These calculated values have been blurred a little, so none is exact.

The charge-state transition level (-1/-2) under the CBM obtained with approximate DFT-HSE06 for a substitutional vanadium impurity at the Si site next to a substitutional B impurity at the C site in 4H-silicon carbide is about 0.5 eV.
The approximate DFT-HSE06 charge-state transition level (+3/+1) under the CBM for a nearest-neighbor Sc_Zr–C_O pair in monoclinic zirconia (P21/c, no. 14) (remark: C_O–Sc_Zr(+3) has rearranged away from the named sites) is about 1.9 eV.
If you need the charge-state transition level (+3/+2) under the CBM for a nearest-neighbor Y_Zr–C_O pair in monoclinic zirconia (P21/c, no. 14), approximate DFT-HSE06 gives 2.2 eV.
Based on approximate DFT-HSE06, the charge-state transition level (+1/-1) under the CBM for the As_Si defect in alpha-quartz silica (P3221, no. 154) is estimated at 3.36 eV.
Method: approximate DFT-HSE06; property: charge-state transition level (+1/-1) under the CBM; structure: a nearest-neighbor Be_Al–Be_Al pair in wurtzite aluminum nitride (remark: the host may rearrange around Be_Al–Be_Al(+1)); value: 5.0 eV.
The entry for Mg on Al's site in α-Al2O3 (R-3c) records the approximate DFT-HSE06 charge-state transition level (0/-1) under the CBM as about 7.90 eV.
The approximate DFT-HSE06 value of the charge-state transition level (+7/+5) under the CBM for a nearest-neighbor Nb_Hf–C_O pair in monoclinic hafnium oxide (P21/c, no. 14) (remark: C_O–Nb_Hf(+7) may not be converged; C_O–Nb_Hf(+5) may not be converged) is about 4.05 eV.
Q: What is the approximate DFT-HSE06 charge-state transition level (0/-1) under the CBM for a nearest-neighbor O_N–N_B pair in h-boron nitride? A: about 1.51 eV.
The predicted charge-state transition level (-2/-3) under the CBM for a nearest-neighbor W_Hf–Mg_Hf pair in m-hafnium oxide, using approximate DFT-HSE06, is 0.2 eV.
Within the approximate DFT-HSE06 approximation, the charge-state transition level (+6/+4) under the CBM for the C_O defect in baddeleyite-type hafnium oxide (remark: the host may rearrange around C_O(+6); C_O(+6) may not be converged) takes the value 3.47 eV.
Next is a nearest-neighbor V_In–W_In pair in IGZO (P2/m, no. 10, an ordered alloy), where approximate DFT-HSE06 puts the donor ionization energy (+1/0) at about 2.02 eV.
With the approximate DFT-HSE06 functional, the charge-state transition level (0/-2) under the CBM for a nearest-neighbor H_i–La_Hf pair in zircon-type hafnium silicate works out to about 2.5 eV.
For a nearest-neighbor V_Be–F_O pair in bromellite (beryllium oxide), the charge-state transition level (-1/-3) under the CBM expected from approximate DFT-HSE06 is 0.2 eV.
For N on O's site next to a vacancy of Ga in InGaZnO4 (P2/m, an ordered alloy) (remark: the host may rearrange around N_O–v_Ga(+1); the host may rearrange around N_O–v_Ga(0)), the donor ionization energy (+1/0) expected from approximate DFT-HSE06 is about 0.48 eV.
Within the approximate DFT-HSE06 approximation, the charge-state transition level (-1/-2) under the CBM for Cd on Ga's site next to Cd on Ga's site in wurtzite GaN (P63mc) takes the value about 1.75 eV.
The entry for Cl on C's site next to P on C's site in 4H-SiC (P63mc) records the approximate DFT-HSE06 charge-state transition level (+2/+1) under the CBM as 0.55 eV.
When Si on Hf's site next to interstitial Li in monoclinic HfO2 (P21/c) is treated with approximate DFT-HSE06, the charge-state transition level (+1/-1) under the CBM is 0.9 eV.
The entry for a nearest-neighbor V_Al–N_O pair in α-alumina (remark: N_O–v_Al can rearrange into a lower defect) records the approximate DFT-HSE06 charge-state transition level (0/-1) under the CBM as about 5.69 eV.
